| compound | space group | system | method | remark | result |
|---|---|---|---|---|---|
| orthorhombic Ba3SiS5 | Pnma | P replacing S | an ML model of the study of a defect (r2SCAN+rVV10, against HSE06's band edges) | further charges may be stable | defect's formation energy in mid-gap, under the growth that favours it 0.92 eV |
| orthorhombic H3O5LiSe | Pna21 | Ag replacing O, in the growth regime where the defect forms most readily | ML-r2SCAN with HSE06 band edges | further charges may be stable | formation energy with Fermi level in mid gap 2.26 eV |
| LaGaO3 | Pna21 | N on O's site, in the growth that favours it most | ML-r2SCAN with HSE06 band edges | further charges may be stable | formation energy with Fermi level in mid gap 1.97 eV |
| CsBF4 | Pnma | interstitial Ti, in the growth that favours it most | ML-r2SCAN with HSE06 band edges | further charges may be stable | formation energy with Fermi level in mid gap 0.90 eV |